Machine-learning estimates, not calculations

Compound  Functional  Remark  W_sep [J/m^2]
Pb (001) bonded to LiCl (110)  surrogate r2SCAN+rVV10  this method failed a lab check: a work of adhesion's change between two substrates  0.27